Estimates, from a fitted model

# ML-estimated coefficient of linear thermal expansion [×10⁻⁶ K⁻¹]; ML-estimated highest phonon frequency [cm⁻¹]; ML-estimated formation enthalpy [eV/atom]
Fe₅Ca₃O₉, 11 620 -2.20
FeZn₂H₆ (#225), 23 1900 -0.03
Ca₀.₆La₀.₄, 18 150 -0.06
Pd0.9PSO0.1, 11 630 -0.49
In₄Mn₄TiO₁₆, 7.7 770 -2.05
Ga₂O₁₈Si₆Zn₃, 2.1 1100 -2.73
Nb2Se7, 14 310 -0.71
Zr₂SiSe, 10 360 -1.26